# Surrogate-model predictions for real and hypothetical materials (not calculations)

At the ML-r²SCAN level, EuAu4Ge12 (P-3m1) shows a shear elastic modulus of 24.1 GPa.